Machine-learning estimates for known or invented materials (not first-principles results):

Lu11Y5O24(001) surface (No. 5), from the bulk band edges | ML-r2SCAN | valence band maximum below the vacuum level 5.0 eV
Ca2Cu(PO4)2(310) surface (No. 12), from the bulk band edges | ML-HSE06 | valence band maximum below the vacuum level 8.3 eV